Estimates for ideal, clean interfaces

With estimated r²SCAN+rVV10, we obtain for tetragonal Cu2ZnGeS4(110) on a tetragonal ZnGeP2(110) substrate a work of separation of 0.88 J m-2.
With estimated r²SCAN+rVV10, we obtain for cubic Ta(100) on a cubic Co2MnGa(100) substrate a work of separation of 5.09 J m-2.
With estimated r²SCAN+rVV10, we obtain for cubic ZrMo2(111) on a monoclinic SrAl4O7(100) substrate (remark: this method failed a lab check: work of separation) a work of separation of 1.88 J m-2.
Calculations on cubic LaH2(111) on an orthorhombic Ti9Se2(100) substrate with estimated r²SCAN+rVV10 yield a work of separation of 1.91 J m-2.
Calculations on Pnma TiSi(110) on P63/mmc LiNbO2(0001) with estimated r²SCAN+rVV10 (remark: this method failed a lab check: work of separation) yield a work of separation of 0.89 J m-2.
Calculations on trigonal TiTe2(0001) on a tetragonal Ta5Si3(211) substrate with estimated r²SCAN+rVV10 yield a work of separation of 1.4 J m-2.
Calculations on hexagonal TaGe2(10-10) on a tetragonal Ga2AsP(100) [zincblende (110)] substrate with estimated r²SCAN+rVV10 (remark: this method failed a lab check: work of separation) yield a work of separation of 1.64 J m-2.
Calculations on orthorhombic Ni2Si(001) on a cubic ScSe(100) substrate with estimated r²SCAN+rVV10 yield a work of separation of 2.26 J m-2.
Calculations on P-6m2 TaN(10-11) on P-4m2 AlInP2(100) [zincblende (110)] with estimated r²SCAN+rVV10 (remark: this method failed a lab check: work of separation) yield a work of separation of 2.77 J m-2.
With estimated r²SCAN+rVV10, we obtain for cubic Si(110) on a tetragonal PdS(101) substrate a work of separation of 2.1 J m-2.
With estimated r²SCAN+rVV10, we obtain for cubic TiRe(100) on a hexagonal LiO(0001) substrate (remark: this method failed a lab check: work of separation) a work of separation of 7.21 J m-2.
With estimated r²SCAN+rVV10, we obtain for P63/mmc Ho(10-10) on Cmcm Sr3Sn2O7(100) (remark: this method failed a lab check: work of separation) a work of separation of 1.4 J m-2.
With estimated r²SCAN+rVV10, we obtain for Pm-3n V3Ge(110) on P-6m2 MoP(10-10) a work of separation of 4.61 J m-2.
With estimated r²SCAN+rVV10, we obtain for cubic Mo(110) on a hexagonal Ti(0001) substrate a work of separation of 5.56 J m-2.
With estimated r²SCAN+rVV10, we obtain for P63/mmc CaIn2P2(0001) on Fm-3m ZrO2(111) a work of separation of 0.96 J m-2.
Calculations on P213 RhSi(100) on Im-3m Nb(100) with estimated r²SCAN+rVV10 yield a work of separation of 4.16 J m-2.